Estimates, from a fitted model

# ML-estimated thermal conductivity [W/(m K)]; ML-estimated bulk modulus B [GPa]; ML-estimated coefficient of thermal expansion [ppm/K]
Zn₀.₉₁Be₀.₀₉Se: 5.6 68 8
NaPb₂Br₅: 0.385 18 34
Cmcm GdGe0.05Al0.95: 7.9 62 13
Co₃P₁.₉₇Sb₀.₀₃O₈: 3.41 79 9
BaV₃AgO₉: 1.13 58 8.0
RbBaCl₃: 1.04 21 32
Tm₅(SiAs)₂: 3.46 80 11
Sc₀.₉₄Yb₀.₀₆BO₃: 15.4 170 3.9
AgBTeO: 1.72 31 15
Li₂CaSnS₄: 2.35 39 15
Sc₀.₉₉Yb₀.₀₁BO₃: 21.8 170 4.9
LiFeSeO: 5.5 49 15
Ho₃GdS₅.₉₆Se₀.₀₄: 1.33 80 11
Na₁₂Sn₂SeO₁₂: 2.02 53 24
In0.52Ga0.48P: 18.3 78 5.4
Ag3TaS3.1Te0.9: 0.66 24 13
Ba₅P₃O₁₂I: 1.61 64 16
CsSmHgS3: 0.71 33 17
ScAgSe₂: 1.08 61 14
La₅AgS₈: 1.25 71 12
Cu₉Si₄Cl₆O₁₄: 3.42 57 11
Co₂O₃: 17.2 240 8
Cd₀.₁₁Zn₀.₈₉Te: 4.35 49 8
Pnma HoMn0.85V0.15O3: 2.42 170 9
Zn₀.₂₉Mg₀.₇₁Se: 4.06 55 6.5
CsLiO: 1.39 26 27
I-42d AlGaBi2: 8.0 49 5.9
Sr₂Si₅N₈: 8.6 160 5.2
Mg2Ge0.37Si0.63: 3.99 54 14
F-43m Zr0.93Ti0.07CoSb: 12.9 130 8
P₂SrSn₀.₁Ge₀.₉: 3.54 52 11
BiErO₅Si: 1.93 110 7.5